Machine-learning estimates for materials that may not exist

Calculations on orthorhombic CaZnIn2 (space group Pnma) with ML-DFT (r2SCAN) yield a ħω_p of 2.81 eV.
Calculations on orthorhombic YZnGaAl (space group Pmmm) with ML-DFT (r2SCAN) yield a ħω_p of 5.82 eV.
Calculations on Fe3RhIr3 (space group P63/m) with ML-DFT (r2SCAN) yield a ħω_p of 2.84 eV.
With ML-r2SCAN+rVV10, we obtain for La2H4Br (space group R-3m) a ħω_p of 2.35 eV.
With ML-DFT (r2SCAN), we obtain for Pt4In3Ga (space group R3m) a ħω_p of 6.02 eV.
With ML-DFT (r2SCAN), we obtain for monoclinic PrRuSi2 (space group C2/m) a ħω_p of 3.23 eV.
Calculations on tetragonal Ba2Mo2Zn5 (space group P4/mmm) with ML-DFT (r2SCAN) yield a ħω_p of 3.12 eV.
Calculations on orthorhombic SRhMgSb (space group Cmcm) with ML-r2SCAN+rVV10 yield a ħω_p of 2.85 eV.
With ML-DFT (r2SCAN), we obtain for monoclinic V4SnSiC2 (space group Cm) a ħω_p (r²SCAN) of 3.29 eV.
With ML-DFT (r2SCAN), we obtain for rhombohedral Pt6ZnGa8 (space group R-3) a ħω_p of 4.95 eV.
With ML-DFT (r2SCAN), we obtain for orthorhombic LaTi2B6 (space group Immm) a ħω_p (r²SCAN) of 3.91 eV.
Calculations on rhombohedral RhSe2Br12 (space group R-3m) with ML-r2SCAN+rVV10 yield a ħω_p of 0.98 eV.
Calculations on tetragonal In8Ga3Ge4 (space group P-4m2) with ML-DFT (r2SCAN) yield a ħω_p of 4.85 eV.
With ML-DFT (r2SCAN), we obtain for monoclinic CaEu2ReO6 (space group P21/c) a ħω_p of 0.43 eV.
Calculations on MgTi2Rh (space group P4/mmm) with ML-DFT (r2SCAN) yield a ħω_p of 2.91 eV.
With ML-DFT (r2SCAN), we obtain for tetragonal PtNi5Cu2 (space group I4/mmm) a ħω_p of 5.36 eV.
With ML-DFT (r2SCAN), we obtain for V4PtSiC2 (space group P-6m2) a ħω_p of 3.64 eV.
With ML-DFT (r2SCAN), we obtain for hexagonal La6VPb2 (space group P-62m) a ħω_p of 1.41 eV.
With ML-DFT (r2SCAN), we obtain for LaIn3Cu4AgPt6 (space group Pmc21) a ħω_p of 4.02 eV.
Calculations on tetragonal Sr2Li3InSb4 (space group P-4m2) with ML-r2SCAN+rVV10 yield a ħω_p of 4.20 eV.
With ML-DFT (r2SCAN), we obtain for Sr4Au3Ge (space group Pmm2) a ħω_p of 2.93 eV.
Calculations on Zr15ScTi2Ge10N4 (space group P21) with ML-DFT (r2SCAN) yield a ħω_p of 1.96 eV.
With ML-r2SCAN+rVV10, we obtain for orthorhombic Sc6GaSe3S2 (space group Pmc21) a ħω_p of 2.88 eV.
Calculations on Sc5MnIn5Ni4Sn (space group I4mm) with ML-DFT (r2SCAN) yield a ħω_p of 2.84 eV.